# Machine-learning estimates (not simulated directly)

ML-r2SCAN+rVV10 run on Ba6ZrTi2Ag6Se15 (space group Cmmm) finished: density-of-states mass m_d* for holes = 0.78 m_e
ML-r2SCAN+rVV10 run on Tl3AcSb2O6 (space group P-3m1) finished: density-of-states mass m_d* for holes = 2.37 m_e
ML-r2SCAN+rVV10 run on C26H26Br2N4O2 (space group P-1, triclinic) finished: density-of-states mass m_d* for holes = 7.4 m_e
ML-r2SCAN+rVV10 run on C18H20N8O2Pt (space group P-1, triclinic) finished: density-of-states mass m_d* for holes = 8.0 m_e
ML-DFT-r2SCAN run on ZrV2O9Te (space group Pbcm, orthorhombic) finished: density-of-states mass m_d* for holes = 5.9 m_e
ML-r2SCAN+rVV10 run on Cd2GeCl6 (space group P-31m, trigonal) finished: density-of-states mass m_d* for holes = 3.75 m_e
ML-r2SCAN+rVV10 run on C17H17SbO3 (space group P2_1/m, monoclinic) finished: density-of-states mass m_d* for holes = 7.2 m_e
ML-r2SCAN+rVV10 run on PdBe2Cl8 (space group P6_322, hexagonal) finished: density-of-states mass m_d* for holes = 9.7 m_e
ML-DFT-r2SCAN run on NpGdRa2O6 (space group Fm-3m, cubic) finished: density-of-states mass m_d* for holes = 7.5 m_e
ML-r2SCAN+rVV10 run on Cu2Ag2SeO5 (space group P2_1, monoclinic) finished: density-of-states mass m_d* for holes = 5.3 m_e
ML-r2SCAN+rVV10 run on C4H6BCrF5As2 (space group C2/c, monoclinic) finished: density-of-states mass m_d* for holes = 16.3 m_e
ML-r2SCAN+rVV10 run on Cs3Na2TlSiOsO7 (space group P-1, triclinic) finished: density-of-states mass m_d* for holes = 11.8 m_e
ML-r2SCAN+rVV10 run on AgLuBaSe3 (space group Cmcm, orthorhombic) finished: density-of-states mass m_d* for holes = 0.67 m_e
ML-DFT-r2SCAN run on Y4BaAg2Si4O16 (space group C2/m, monoclinic) finished: density-of-states mass m_d* for holes = 9.3 m_e
ML-HSE06 + SOC run on Bi4Te3O3 (space group R3m, rhombohedral) finished: density-of-states mass m_d* for holes = 0.71 m_e
ML-r2SCAN+U run on WFe2Mg3SO12 (space group P1, triclinic) finished: density-of-states mass m_d* for holes = 8.7 m_e
ML-r2SCAN+rVV10 run on InLuS3 (space group Ama2, orthorhombic) finished: density-of-states mass m_d* for holes = 1.51 m_e
ML-DFT-r2SCAN run on SnCu2Dy3NaPS11 (space group I4/mcm, tetragonal) finished: density-of-states mass m_d* for holes = 3.74 m_e
ML-DFT-r2SCAN run on Li3Y3ZrS8 (space group R-3m) finished: density-of-states mass m_d* for holes = 2.74 m_e
ML-r2SCAN+rVV10 run on MgCd4Se5 (space group R3m) finished: density-of-states mass m_d* for holes = 2.06 m_e
ML-r2SCAN+U run on GaTi2Se2O2 (space group P-1, triclinic) finished: density-of-states mass m_d* for holes = 3.53 m_e
ML-DFT-r2SCAN run on CsMgI3 (space group R-3m) finished: density-of-states mass m_d* for holes = 2.70 m_e
ML-DFT-r2SCAN run on CuSc3Ca2NO6 (space group Pnma, orthorhombic) finished: density-of-states mass m_d* for holes = 4.8 m_e
ML-r2SCAN+rVV10 run on ordered Cs0.375Rb0.625F (space group R-3m, rhombohedral) finished: density-of-states mass m_d* for holes = 8.9 m_e
ML-r2SCAN+U run on Y2CoScO6 (space group P21/c) finished: density-of-states mass m_d* for holes = 8.7 m_e
ML-DFT-r2SCAN run on CdPtO3 (space group P63/mmc) finished: density-of-states mass m_d* for holes = 5.6 m_e
ML-DFT-r2SCAN run on BRhSeO6 (space group P-31c, trigonal) finished: density-of-states mass m_d* for holes = 14.0 m_e
ML-DFT-r2SCAN run on TlNbF6 (space group P-1, triclinic) finished: density-of-states mass m_d* for holes = 3.80 m_e
ML-r2SCAN+rVV10 run on InSrSe2I (space group Cmmm) finished: density-of-states mass m_d* for holes = 1.83 m_e
ML-DFT-r2SCAN run on HgRb2CsH5 (space group I4/mcm, tetragonal) finished: density-of-states mass m_d* for holes = 1.03 m_e
ML-r2SCAN+U run on VZrO4 (space group I4_1md, tetragonal) finished: density-of-states mass m_d* for holes = 4.8 m_e
ML-DFT-r2SCAN run on RbAsBi2O6 (space group Cc) finished: density-of-states mass m_d* for holes = 5.4 m_e